# Output of a DFT surrogate for real and hypothetical materials (not first-principles results)

ML-r2SCAN+rVV10 run on NbB2 (10-11) [P6/mmm] on top of WS2 (0001) [P63/mmc] (remark: this method failed a lab check) finished: W_sep = 0.59 J/m^2
ML-r2SCAN+rVV10 run on NaCl (100) [Fm-3m] on top of CuTe (001) [Pmmn] (remark: this method failed a lab check) finished: W_sep = 0.22 J/m^2